Estimated by a model fitted to DFT

[ML-estimated r2SCAN+rVV10] Pd4Se(110) on a NdCd(100) substrate: W_sep = 4.1 J/m^2
[ML-estimated r2SCAN+rVV10] Cu3Au(100) on a Pd7Se4(010) substrate: W_sep = 2.7 J/m^2
[ML-estimated r2SCAN+rVV10] P21 Te2O5(10-1) on R-3c RhF3(01-12): W_sep = 1.1 J/m^2
[ML-estimated r2SCAN+rVV10] TaTe2(20-1) on a ScAl3(111) substrate: W_sep = 0.8 J/m^2
[ML-estimated r2SCAN+rVV10] Rb3AuO(100) on a LaN(100) substrate: W_sep = 0.6 J/m^2
[ML-estimated r2SCAN+rVV10] V3B2(100) on a TbNiSb(110) substrate (remark: this method failed a lab check: work of separation): W_sep = 3.2 J/m^2
[ML-estimated r2SCAN+rVV10] cubic NbN(100) on an Al(110) substrate: W_sep = 1.4 J/m^2
[ML-estimated r2SCAN+rVV10] CdSnP2(101) on a cubic CdS(110) substrate: W_sep = 0.8 J/m^2
[ML-estimated r2SCAN+rVV10] R-3m RbHoSe2(10-14) on P-3m1 BaMg2As2(10-11): W_sep = 0.7 J/m^2
[ML-estimated r2SCAN+rVV10] Ta(110) on Nb2O5(110) (B-type pentoxide structure) (remark: this method failed a lab check: a work of adhesion's change between two substrates): W_sep = 2.5 J/m^2
[ML-estimated r2SCAN+rVV10] Pmn21 WTe2(001) on I4/mmm NbGa3(101): W_sep = 0.8 J/m^2
[ML-estimated r2SCAN+rVV10] CsAu(110) on a ZrS3(001) substrate: W_sep = 0.4 J/m^2
[ML-estimated r2SCAN+rVV10] Fm-3m Pt(100) on P63/mmc YCuO2(11-22) (remark: this method failed a lab check: work of separation): W_sep = 1.7 J/m^2
[ML-estimated r2SCAN+rVV10] P21/m Nb2Se3(10-1) on C2/m BaBiO3(111) (remark: this method failed a lab check: work of separation): W_sep = 1.3 J/m^2
[ML-estimated r2SCAN+rVV10] Pd(111) on a MgWO4(010) substrate (remark: this method failed a lab check: work of separation): W_sep = 0.8 J/m^2
[ML-estimated r2SCAN+rVV10] P2/c InNbO4(110) on P21/c Ba2TiO4(10-1): W_sep = 1.5 J/m^2
[ML-estimated r2SCAN+rVV10] Cu(111)/Al-terminated Ta2AlC(0001) stack (remark: this method has passed no lab check, and failed one on pairs that react): W_sep = 3.4 J/m^2
[ML-estimated r2SCAN+rVV10] Al(111) on a CoPt(100) substrate: W_sep = 4.4 J/m^2
[ML-estimated r2SCAN+rVV10] ScGe2(021) on a CaP(10-10) substrate (remark: this method failed a lab check: work of separation): W_sep = 1.6 J/m^2
[ML-estimated r2SCAN+rVV10] P63/mmc Cd(10-10) on Fm-3m KCl(100) (remark: this method failed a lab check: work of separation): W_sep = 0.3 J/m^2
[ML-estimated r2SCAN+rVV10] Pm-3m PrCd(110) on Pm-3m ScRh3(100): W_sep = 3.9 J/m^2
[ML-estimated r2SCAN+rVV10] NiAl(110)/Li3PO4(110) stack (remark: this method failed a lab check: a work of adhesion's change between two substrates): W_sep = 0.6 J/m^2
[ML-estimated r2SCAN+rVV10] CuZn(110) on ZrO2(110) (polar orthorhombic hafnia structure) (remark: this method failed a lab check: a work of adhesion's change between two substrates): W_sep = 1.3 J/m^2
[ML-estimated r2SCAN+rVV10] Ga(010)/Sn-terminated Ti2SnC(0001) stack (remark: this method has passed no lab check, and failed one on pairs that react): W_sep = 1.7 J/m^2